Estimates, from a fitted model

The ML-estimated atomic volume of CsH2PS3 is generally given as 23 Å³.